Machine-learning estimates for known or invented materials (not calculations):

| Compound | Symmetry | Method | Result |
|---|---|---|---|
| Mn5SnO12 | C2/m | ML-r2SCAN+U shifted to the HSE06 gap | RI at 589 nm 2.5 |
| InReO5 | P6_3cm | ML-r²SCAN | hole DOS mass mdh 15 m0 |
| Li2Tb3AgSe4S2 | P1 | ML-r²SCAN | DOS-weighted average phonon frequency ωav 160 1/cm |
| NaTe3O4N3 | C2/m | ML-r2SCAN shifted to the HSE06 gap | E_onset (direct absorption, α = 10/μm) 2.9 eV |